Q: What does ML-r2SCAN give for Y2Sc4Al3Si12Au9 [Amm2]?
A: The elastic constant (C66) is 60.8 GPa.

Task: estimate the ML-r2SCAN result for orthorhombic Ta-Ni-Au compound Ta₂NiAu [Cmmm].
Answer: elastic constant (C66) 105.1 GPa

Q: What does ML-r2SCAN give for monoclinic C₂H₆N₂O [Cc]?
A: The elastic constant (C66) is 6.4 GPa.

Task: estimate the ML-r2SCAN result for orthorhombic Pt-Rh-In compound PtRhIn₄ [Cmcm].
Answer: elastic constant (C66) 39.1 GPa

Task: estimate the ML-r2SCAN result for Sr2AgRhN2 [Pmmm].
Answer: elastic constant (C66) 22.9 GPa

Q: What does ML-r2SCAN+rVV10 give for orthorhombic potassium tin telluride (K₃SnTe₃) [Pbca]?
A: The elastic constant (C66) is 9.6 GPa.

Task: estimate the ML-r2SCAN result for tetragonal La-Ni-Pt compound LaNiPt₃ [I4mm].
Answer: elastic constant (C66) 62.3 GPa

Q: What does ML-r2SCAN give for Sc4MnZn3 [P4/mmm]?
A: The elastic constant (C66) is 62.9 GPa.

Task: estimate the ML-r2SCAN+rVV10 and r2SCAN result for AlGaTe3 [Cc].
Answer: elastic constant (C66) 20.1 GPa

Task: estimate the ML-r2SCAN+rVV10 result for monoclinic Ag1 H5 N2 Si4 [P2₁/c].
Answer: elastic constant (C66) 13.8 GPa

Task: estimate the ML-r2SCAN result for orthorhombic titanium tantalum carbide (TiTa₂C₃) [Immm].
Answer: elastic constant (C66) 205.8 GPa

Task: estimate the ML-r2SCAN result for monoclinic strontium lithium titanium nitride (Sr₁₀Li₂Ti₅N₁₄) [C2/c].
Answer: elastic constant (C66) 42.5 GPa

Task: estimate the ML-r2SCAN+rVV10 result for CdZnSi2P4 [I-4].
Answer: elastic constant (C66) 63.7 GPa

Q: What does ML-r2SCAN+rVV10 give for Ba5Te4Se [Immm]?
A: The elastic constant (C66) is 14.7 GPa.

Q: What does ML-r2SCAN+rVV10 give for triclinic Ag14 Nb2 S13 Se1 [P-1]?
A: The elastic constant (C66) is 13.1 GPa.

Task: estimate the ML-r2SCAN result for tetragonal Ta-Ir-Zn-Bi compound TaIr₄Zn₂Bi [P4/mmm].
Answer: elastic constant (C66) 80.2 GPa